Estimated by a model fitted to DFT

crystal & method & remark & work of separation W_sep [J m⁻²] \\
\hline
CdI2-type PdTe2(0001) on cubic SrF2(110) & ML-predicted r²SCAN+rVV10 & this method failed a lab check: work of separation & 0.25 \\
Fm-3m Au(110) on Pnma Ni2Ge(100) & ML-predicted r²SCAN+rVV10 & - & 2.32 \\
Pb(001)/HfO2(110) (polar orthorhombic hafnia type) interface & ML-predicted r²SCAN+rVV10 & this method failed a lab check: a work of adhesion's change between two substrates & 0.68 \\
cubic RuAl(110) on B1 TbTe(100) & ML-predicted r²SCAN+rVV10 & - & 2.1 \\
fcc Cu(111) on D0a Cu3Al(001) & ML-predicted r²SCAN+rVV10 & - & 3.38 \\
Sc(0001) on YF3(001) (β-YF3 structure) & ML-predicted r²SCAN+rVV10 & this method failed a lab check: a work of adhesion's change between two substrates & 1.4 \\
orthorhombic CaTi2O4(001) on cubic Cu3Au(110) & ML-predicted r²SCAN+rVV10 & - & 1.53 \\
cubic LaSb(100) on orthorhombic LaBO3(101) & ML-predicted r²SCAN+rVV10 & this method failed a lab check: work of separation & 0.63 \\
La(111)/Al-terminated γ-LiAlO2-type LiAlO2(101) interface & ML-predicted r²SCAN+rVV10 & this method failed a lab check: a work of adhesion's change between two substrates & 2.17 \\
I-42d CdSiAs2(110) on I4mm Pb2ZrTiO6(100) [perovskite (110)] & ML-predicted r²SCAN+rVV10 & - & 0.95 \\
orthorhombic YSi(010) on hexagonal TaS2(0001) & ML-predicted r²SCAN+rVV10 & - & 2.35 \\
cubic LaTe(100) on hexagonal MgTe(10-10) & ML-predicted r²SCAN+rVV10 & this method failed a lab check: work of separation & 0.5 \\
Pbam Pb3O4(110) on Fm-3m ThO2(111) & ML-predicted r²SCAN+rVV10 & - & 0.56 \\
scheelite-type CaZnF4(001) on rock-salt SrPo(100) & ML-predicted r²SCAN+rVV10 & - & 0.63 \\
Fm-3m PtSn2(110) on P6/mmm VB2(10-12) & ML-predicted r²SCAN+rVV10 & - & 2.43 \\
tetragonal Co2B(110) on orthorhombic Cu2ZnSiS4(010) & ML-predicted r²SCAN+rVV10 & this method failed a lab check: work of separation & 1.75 \\
Ni(001) on Ti2N(101) (anti-rutile structure) & ML-predicted r²SCAN+rVV10 & this method has passed no lab check, and failed one on pairs that react & 3.93 \\
rhombohedral Ni3Se2(10-11) on orthorhombic Ir3Si4(100) & ML-predicted r²SCAN+rVV10 & - & 1.79 \\
CsCl-type HoRh(111) on α-BaCu2Se2(001) & ML-predicted r²SCAN+rVV10 & this method failed a lab check: work of separation & 2.57 \\
hexagonal HfB2(0001) on B2 ThTe(110) & ML-predicted r²SCAN+rVV10 & - & 3.27 \\
hexagonal Zr(0001) on tetragonal SrCu2O2(100) & ML-predicted r²SCAN+rVV10 & this method failed a lab check: work of separation & 2.38 \\
hexagonal Zr(10-11) on cubic KCl(100) & ML-predicted r²SCAN+rVV10 & this method failed a lab check: work of separation & 0.54 \\
tetragonal NbAs(001) on rhombohedral NiCl2(0001) & ML-predicted r²SCAN+rVV10 & this method failed a lab check: work of separation & 0.77 \\
cubic ZnSe(100) on cubic RbAu(110) & ML-predicted r²SCAN+rVV10 & - & 0.82 \\
I41md NbP(001) on P4/nmm SmSF(001) & ML-predicted r²SCAN+rVV10 & this method failed a lab check: work of separation & 2.2 \\
cubic RbCl(100) on hexagonal MgTe(10-10) & ML-predicted r²SCAN+rVV10 & - & 0.39 \\
Cmcm HfGe2(010) on P63/mmc Nb4AlC3(0001) & ML-predicted r²SCAN+rVV10 & - & 4.29 \\
Au(111) on Bi2O3(−101) (bismite structure) & ML-predicted r²SCAN+rVV10 & this method failed a lab check: a work of adhesion's change between two substrates & 0.76 \\
I4/mmm In(110) on Fd-3m LaNi2(100) & ML-predicted r²SCAN+rVV10 & - & 2.36 \\
Zr(0001)/TiAl-terminated antiperovskite-type Ti3AlC(111) interface & ML-predicted r²SCAN+rVV10 & this method has passed no lab check, and failed one on pairs that react & 3.82 \\
3C-Ag(110) on hexagonal AlB2(10-12) & ML-predicted r²SCAN+rVV10 & - & 2.04 \\
Co(0001)/calcite-type CaCO3(10−14) interface & ML-predicted r²SCAN+rVV10 & this method failed a lab check: a work of adhesion's change between two substrates & 0.72 \\